formula, space group, case, functional, remark, result
Sc3Cu4Ge4, No. 71, -, ML-DFT-r2SCAN, -, resistivity ρ at 300 K 19.7 micro-ohm cm
Hf3O3N2, Cmcm, Ge on N's site, "an ML model of the study of a defect (r2SCAN, against HSE06's band edges)", further charges may be stable, "defect formation energy for a midgap Fermi level, minimized over the allowed atomic chemical potentials 4.61 eV"
cubic VH2(111) on top of cubic CeO2(111), -, -, ML-r2SCAN+rVV10 with HSE06 band edges, this method failed a lab check, Schottky barrier to the conduction band 0.77 eV
InAl3(BO3)4, No. 15, -, ML-r2SCAN+rVV10, -, predicted electronic band gap 4.79 eV
"YCu2 deposited on Si(110), with interfacial Li", -, -, ML-r2SCAN with HSE06 band edges, this method failed a lab check, Schottky barrier to the conduction band 0.40 eV
C11H13ClO3, C2, -, ML-r2SCAN+rVV10, -, formation energy -0.26 eV per atom
MnOsF6, R-3, -, ML-DFT-r2SCAN, -, effective mass (holes) 11.5 m₀
Nb2Bi2SO7, No. 1, -, ML-HSEsol, -, predicted electronic band gap 2.43 eV
In(101) bonded to TiAl-ended Ti3AlC(001), -, -, ML-r2SCAN+rVV10, this method failed a lab check, interfacial work of separation 1.95 J/m2
Y2Sc3Sb2, No. 12, -, ML-r2SCAN+rVV10, -, predicted electronic band gap 0.00 eV
ZnBe2Se3, Cc, Sb on Se's site, "an ML model of the study of a defect (r2SCAN, against HSE06's band edges, with one trapped carrier's self-interaction removed)", further charges may be stable, "defect formation energy for a midgap Fermi level, minimized over the allowed atomic chemical potentials 1.24 eV"
In2SnSe3, P-3m1, (0001) surface, ML-RPBE, -, H adsorption energy (RPBE) 0.79 eV
NiPd6Bi, No. 123, -, ML-DFT-r2SCAN, -, unscreened plasma frequency 2.94 eV
Ni-doped Ta at 750 K, -, -, ML-DFT-r2SCAN, -, free energy of grain boundary segregation -1.31 eV
amorphous (ZrO2)0.81(Ta2O5)0.101(Al2O3)0.089, -, -, ML-DFT-r2SCAN, a learned potential made the glass, low-frequency dielectric constant 20.9
Fe27Bi13, No. 1, -, ML-DFT-r2SCAN, -, predicted electronic band gap 0.00 eV
Sc4CuPt3, P4/mmm, -, ML-DFT-r2SCAN, -, incompressibility 135 GPa
amorphous (Al2O3)0.336(SnO2)0.507(Ga2O3)0.157, -, -, ML-r2SCAN+rVV10, a learned potential made the glass, formation energy -2.39 eV per atom
"P-4m2 AlGaAs2(100) [zincblende (110)] on P-4m2 Ga2AsP(100) [zincblende (110)], fit 3", -, -, ML-r2SCAN+rVV10 with HSE06 band edges, -, ΔE_v (AlGaAs2 relative to Ga2AsP) -0.12 eV
Al4Zn3Cd8CuS16, No. 2, "neutral missing Cd atom, at the Cd-rich extreme", ML-DFT-r2SCAN, -, defect formation enthalpy ΔH_f 0.52 eV
InCrCo, No. 74, -, ML-DFT-r2SCAN, -, unscreened plasma frequency 2.59 eV
orthorhombic La2TiO5(101) slab, -, from the bulk band edges, ML-DFT-HSE06, -, IP 6.48 eV
FrTeOF3, No. 86, -, ML-DFT-r2SCAN, -, electron band mass 1.65 m₀
Sr2CoGeO6, P21/c, -, ML-r2SCAN+U, without LO-TO splitting, ω_max(Γ) 731 cm-1
SrNi2FeH8, No. 164, -, ML-DFT-r2SCAN, -, static dielectric constant κ 13.0
Fm-3m Be2C(111) on R3m MoS2(0001), -, -, ML-r2SCAN+rVV10 with HSE06 band edges, -, ΔE_v (Be2C relative to MoS2) 0.85 eV
Sr2YTaO6, No. 12, -, ML-DFT-HSE06, -, predicted electronic band gap 5.39 eV
antarcticite (CaCl2·6H2O), -, -, ML-r2SCAN+rVV10, -, electron band mass 0.47 m₀
ErAs deposited on BAs(001), -, -, ML-DFT-r2SCAN, -, interface energy E_int 1.12 J/m2
amorphous Al0.88La0.12O0.947N0.368, -, -, ML-r2SCAN+rVV10, a learned potential made the glass, dens. 3.67 g/cm^3
Y3Mg2V3Zn2O16, No. 1, -, ML-DFT-HSE06, -, predicted electronic band gap 4.32 eV
amorphous W77La13Sc10 oxide, -, -, ML-r2SCAN+rVV10, a learned potential made the glass, dens. 5.56 g/cm^3